Estimated by a model fitted to DFT

formula; space group; system; theory; remark; result
disilicon dinitride oxide (Si₂N₂O); #36; interstitial Cl atom adjacent to a substitutional Ag impurity at the Si site (Clᵢ–Ag(Si)); surrogate HSE06 hybrid DFT; shallow levels aren't counted; transition level above valence band (-2/-4) 4.53 eV
CuAu-I ordered InGaAs2; P-4m2; Mn on Ga's site next to Zn on Ga's site, an ordered alloy; ML-estimated HSE06 hybrid DFT; -; binding energy (positive if they attract) (Mn_Ga(0) + Zn_Ga(-1) + h⁺ → Mn_Ga–Zn_Ga(0)) 0.08 eV
alpha-quartz SiO2; P3221; Mg on Si's site next to interstitial Be; ML-HSE06 hybrid DFT; shallow levels aren't counted; transition level above valence band (0/-1) 6.4 eV
garnet Y₃Al₅O₁₂; #230; interstitial Mo (Moᵢ) diffusion, triply positive; ML-r2SCAN meta-GGA; -; migration barrier 1.45 eV